Values estimated by a neural network for real and hypothetical materials (not calculations).

crystal, symmetry, functional, result
BaBi2O4, C2/c, ML-r2SCANh, electronic permittivity 4.0
Hf9Zr5Ge2O32, P21, ML-hybrid DFT (HSE06), electronic permittivity 4.3
Pb2CuMn2O7, P-421m, ML-DFT (r2SCAN), electronic permittivity by r2SCAN 6.3
Cs4Ba3Sr2ZnO8, R3m, ML-DFT (r2SCAN), electronic permittivity by r2SCAN 3.7
Li2HgGeSe4, I-42m, ML-HSEsol, electronic permittivity 6.1
CdZn4Se5, I-4m2, ML-hybrid DFT (HSE06), electronic permittivity 6.1
Mg2ZrO4, P-4m2, ML-hybrid DFT (HSE06), electronic permittivity 3.4
Li4Pa3TaN8, Pm, ML-DFT (r2SCAN), electronic permittivity 7.4
GeSiSe3, P21/c, ML-DFT (r2SCAN), electronic permittivity by r2SCAN 7.1
MgSiO3, Amm2, ML-DFT (r2SCAN), electronic permittivity 2.3
Ca2AlO3, P-3m1, "ML-HSE06, on the structure from r2SCAN", electronic permittivity 3.9
Na4Li6Ca2Mg3Ge5O20, Pc, ML-DFT (r2SCAN), electronic permittivity 2.8
HfSi5N8, C2/m, ML-DFT (r2SCAN), electronic permittivity 4.8
H24C24ClO4F5, Fdd2, ML-DFT (r2SCAN), electronic permittivity by r2SCAN 2.5
Ga5As3Se3, Pmm2, ML-hybrid DFT (HSE06), electronic permittivity 8
InGaTe3, Cc, ML-r2SCAN and r2SCAN+rVV10, electronic permittivity 9
HfZr3TiO10, P-421c, ML-DFT (r2SCAN), electronic permittivity by r2SCAN 5.2
V8CoSi3BiTeO22, Cm, ML-hybrid DFT (HSE06), electronic permittivity 4.9
HfTaO4, C2/m, "ML-HSE06, on the structure from r2SCANh", electronic permittivity in HSE06 4.9
Zn4Cr12In7Cu3S34, Pnma, ML-DFT (r2SCAN), electronic permittivity by r2SCAN 9
Ca2GaSbS5, Pnma, ML-DFT (r2SCAN), electronic permittivity 6.4
ZnP2N4, I-42d, ML-DFT (r2SCAN), electronic permittivity by r2SCAN 4.6
Al9In7Sb4P12, Cmmm, ML-DFT (r2SCAN), electronic permittivity by r2SCAN 10
Ca3Be5Si2N8, Fmmm, ML-DFT (r2SCAN), electronic permittivity by r2SCAN 4.6
Ba5PdSe4, P-62c, ML-DFT (r2SCAN), electronic permittivity by r2SCAN 6.2
LaTi2AlCu2F18, P-1, ML-DFT (r2SCAN), electronic permittivity 2.5
Ba(OH)Br, Cm, ML-hybrid DFT (HSE06), electronic permittivity 2.9
SrZn2MoN4, Pmn21, ML-DFT (r2SCAN), electronic permittivity 6.3
Sr2PbTeSe2, I4/mmm, ML-DFT (r2SCAN), electronic permittivity 9
La3NdO6, P21/c, ML-DFT (r2SCAN), electronic permittivity 4.3
MgRhO(ScO3), Pnma, ML-r2SCAN+U and HSE06, electronic permittivity 4.8
KBiTiO4, P21/c, ML-DFT (r2SCAN), electronic permittivity by r2SCAN 4.0